compound	symmetry	theory	result
monolayer phosphorene on Fe(100)	-	ML-r2SCAN+rVV10	unrelaxed W_sep 4.48 J m⁻²
TiV2W5	I4/mmm	ML-r2SCAN	Drude plasma frequency 6.81 eV